Crystal  Symmetry  Method  Remark  Result
Be₂₁C₆U₂  Fm3̄m, #225  ML-r2SCAN  -  estimated band gap 0.00 eV
ordered ScIn₀.₅Al₀.₅  Cm, #8  ML-r2SCAN  -  bulk modulus 74 GPa
(100)-oriented BiMg₂Sb₅Sn₂ surface  Pnma, #62  ML-r²SCAN+rVV10  -  ionization potential 4.61 eV
Fr₂Pb₂Te₃  I2₁3, #199  ML-r²SCAN+rVV10  -  formation energy -0.77 eV per atom
Mg₂PN₃(100) (Cmc2₁) on top of Li₃P(0001) (P6₃/mmc)  -  ML-r²SCAN+rVV10  this method failed a lab check  work of separation 1.17 J/m²
Na₃Np₄O₁₂  P4₂/m, #84  ML-r2SCAN  -  bulk modulus 105 GPa
amorphous As oxynitride with 32% N  -  ML-r2SCAN  a learned potential made the glass  formation energy -1.26 eV/atom
amorphous Sr38Sb39Al23 oxide  -  an ML model of a learned potential  -  density 4.21 g/cm³